These calculated values have been blurred a little, so none is exact

{"compound": "Hf0.5Zr0.5O2 in hafnia's polar orthorhombic form, with Hf and Zr in alternate (001) planes", "system": "first-neighbour pair formed by the Mg-on-Hf substitution and one Al atom in place of a host Hf atom", "method": "approximate HSE06", "remark": "the host may rearrange around Al_Hf–Mg_Hf(+1); a lower state of Al_Hf–Mg_Hf(+1) may be missing; the host may rearrange around Al_Hf–Mg_Hf(0)", "+1/0 thermodynamic level below the CBM [eV]": 4.91}
{"compound": "bixbyite In2O3", "space_group": "Ia-3", "system": "first-neighbour pair formed by the C-on-O substitution and one F atom in place of a host O atom", "method": "approximate HSE06", "transition level below conduction band (+3/+1) [eV]": 0.08}
{"compound": "α-Al2O3", "system": "C occupying one Al site immediately neighbouring Ca on the Al sublattice", "method": "approximate HSE06", "energy of the 0/-1 transition below the conduction band bottom [eV]": 3.02}
{"compound": "4H-SiC", "space_group": "P63mc", "system": "N on C's site next to P on C's site", "method": "approximate HSE06", "transition level below conduction band (+2/+1) [eV]": 0.71}